| Formula | Symmetry | Method | Static dielectric constant ε0 |
|---|---|---|---|
| ordered Mg₀.₅Hg₀.₅Te₀.₅Se₀.₅ | Cc | ML-r2SCAN and r2SCAN+rVV10 | 13 |
| ordered Ga₀.₅In₀.₅Te | I4̄2d | ML-HSE06+D3 | 14 |
| NaSnN | P6₃mc | ML-r2SCAN and r2SCAN+rVV10 | 12 |
| Tb₃Pr₁₃O₂₄ | C2 | ML-r2SCAN and HSE06 | 14 |